Crystal; Functional; Remark; Hole barrier from the first layer into the second [eV]
NaSbO3–Pb0.5Ba0.5TiO3 heterointerface, coherently strained to (001)-oriented LSAT; an ML model of a dielectric-dependent hybrid + spin-orbit coupling; this method failed a lab check; -2.0
NaTaO3/SrHf0.75Ti0.25O3 on KNbO3(001); an ML model of a dielectric-dependent hybrid + spin-orbit coupling; this method failed a lab check; 0.1
β-Al0.25In0.5Ga1.25O3–β-In0.5Al0.5GaO3 heterointerface, coherently strained to (001)-oriented β-Al0.75In0.25GaO3; an ML model of a dielectric-dependent hybrid + spin-orbit coupling; this method failed a lab check; 0.0
AgNbO3–LaGaO3 heterointerface, coherently strained to (001)-oriented SrSn0.5Ti0.5O3; an ML model of a dielectric-dependent hybrid + spin-orbit coupling; this method failed a lab check; 0.9
β-Ga1.5In0.5O3–β-Ga1.5Al0.5O3 heterointerface, coherently strained to (010)-oriented β-Al1.25In0.25Ga0.5O3; an ML model of a dielectric-dependent hybrid + spin-orbit coupling; this method failed a lab check; 0.0
β-In0.5Ga1.5O3/β-Al0.5In0.25Ga1.25O3 on β-Ga2O3(001); an ML model of a dielectric-dependent hybrid + spin-orbit coupling; this method failed a lab check; 0.1
CaZrO3–BaSn0.5Zr0.5O3 heterointerface, coherently strained to (001)-oriented SrSnO3; an ML model of a dielectric-dependent hybrid + spin-orbit coupling; this method failed a lab check; 0.1
KNbO3–AgNbO3 heterointerface, coherently strained to (001)-oriented KSbO3; an ML model of a dielectric-dependent hybrid + spin-orbit coupling; this method failed a lab check; -0.7
Ag0.5K0.5TaO3–KSbO3 heterointerface, coherently strained to (001)-oriented Sr0.5Pb0.5SnO3; an ML model of a dielectric-dependent hybrid + spin-orbit coupling; this method failed a lab check; 0.3
Sr0.5Ba0.5HfO3–SrTi0.25Sn0.75O3 heterointerface, coherently strained to (001)-oriented LaAlO3; an ML model of a dielectric-dependent hybrid + spin-orbit coupling; this method failed a lab check; 0.2
BaSnO3–SrTi0.25Zr0.75O3 heterointerface, coherently strained to (001)-oriented PbZrO3; an ML model of a dielectric-dependent hybrid + spin-orbit coupling; this method failed a lab check; -0.2
AgTaO3/K0.5Na0.5SbO3 on Ba0.5Pb0.5TiO3(001); an ML model of a dielectric-dependent hybrid + spin-orbit coupling; this method failed a lab check; 1.0
β-Al1.25In0.25Ga0.5O3–β-Ga1.25Al0.75O3 heterointerface, coherently strained to (010)-oriented β-Al0.75In0.5Ga0.75O3; an ML model of a dielectric-dependent hybrid + spin-orbit coupling; this method failed a lab check; -0.2
SrZrO3–SrSn0.75Zr0.25O3 heterointerface, coherently strained to (001)-oriented LaScO3; an ML model of a dielectric-dependent hybrid + spin-orbit coupling; this method failed a lab check; 0.1
BaGeO3–BaSnO3 heterointerface, coherently strained to (001)-oriented LaInO3; an ML model of a dielectric-dependent hybrid + spin-orbit coupling; this method failed a lab check; 0.7
LaAl0.75Sc0.25O3/CaHfO3 on LSAT(001); an ML model of a dielectric-dependent hybrid + spin-orbit coupling; this method failed a lab check; 0.4